Estimated by a model fitted to DFT

ML-r2SCAN+rVV10 predicts that the hexagonal WS$_2$(0001)/rhombohedral RbSmSe$_2$(0001) interface has a W$_{sep}$ of 0.28 J m-2.
ML-r2SCAN+rVV10 predicts that the rhombohedral Ni$_3$Se$_2$(01$\bar{1}$2)/orthorhombic Ni$_2$Si(101) interface has a W$_{sep}$ of 1.92 J m-2.